crystal & space group & method & estimated energy gap [eV] \\
\hline
rhombohedral Am$_{3}$NbV$_{8}$ & R3m, rhombohedral & ML-DFT (r2SCAN) & 0.00 \\
hexagonal RuSi$_{3}$ & P6$_{3}$/mmc, hexagonal & ML-DFT (r2SCAN) & 0.00 \\
HfTaNiSi2 & C2/m & ML-DFT (r2SCAN) & 0.00 \\
monoclinic Ca$_{2}$LaO$_{6}$Ta & P2$_{1}$, monoclinic & ML-DFT (r2SCAN) & 4.67 \\